Output of a DFT surrogate.

Crystal, Space group, Method, Optical anisotropy Δn
NdBr3, C2/m, ML-HSE06, 0.135
Tl2SbAuSe2S, P21/c, ML-r2SCAN, 0.302
CsSm(CO3)2, C2/c, ML-HSE06, 0.111
BaBrF, P4/nmm, ML-HSE06, 0.020
copper aluminum oxide (CuAl2O4), P-1, ML-PBEsol+U, 0.162
lead sulfide (PbS2), Pa-3, ML-HSE06, 0.000
Zr7Mo16SiO64, C2/m, ML-HSE06, 0.057
silver manganese niobium sulfide (AgMn2NbS4), I-42m, ML-HSE06, 0.127
ordered Na1.5Li0.5SrV2CuO8, P-1, ML-r²SCAN and HSE06, 0.082
InBiMn2O2F8, C2, "ML-r²SCANh, of the electrons alone, at long wavelengths", 0.146
Y2HgO7Se2PF, P21, ML-r2SCAN, 0.142
C10H12ClNO3, P21, ML-HSE06, 0.165
NbMnYCaO6, Pc, ML-r2SCAN, 0.043
lead cadmium sulfide (Pb3CdS4), Pmn21, ML-HSE06, 0.138
BaMg2P4O14, C2/c, ML-HSE06, 0.032
Rh4Bi4O11S, P1, "ML-r²SCAN, of the electrons alone, at long wavelengths", 0.186
Na2PtC4N4, Imma, ML-r2SCAN, 0.177
Tl4Al2SiGeSe9, P1, "ML-r²SCAN, of the electrons alone, at long wavelengths", 0.184
SrRhO3Cl, Pnma, ML-HSE06, 0.364
Al5As2PS3, Pmm2, ML-HSE06, 0.032
GdLa23O32Cl8, P4mm, ML-HSE06, 0.020
Ag2InAlO4, Pnnm, ML-HSE06, 0.061
cesium cerium oxide (CsCeO2), R-3m, ML-r2SCAN, 0.091
perovskite GaTbO3, -, "ML-r²SCANh, of the electrons alone, at long wavelengths", 0.034